Rough figures, taken from calculations and perturbed at random

With approximate HSE06, we obtain for S on O's site next to interstitial Li in monoclinic HfO2 (remark: S_O–Li_i(+5) may not be converged; a level of S_O–Li_i may be missing) a +5/+3 level relative to the VBM of 1.48 eV. With approximate HSE06, we obtain for a complex of a Si_Al substitution and the O vacancy in α-Al2O3 (space group R-3c) (remark: Si_Al–v_O can rearrange into a lower defect) an energy of the +1/-1 transition above the valence band top of 6.42 eV. With approximate HSE06, we obtain for the V_O defect in the first coordination shell of Nb at a site normally held by Zr in monoclinic ZrO2 (space group P21/c) a E(+1/0) − E_VBM of 3.96 eV.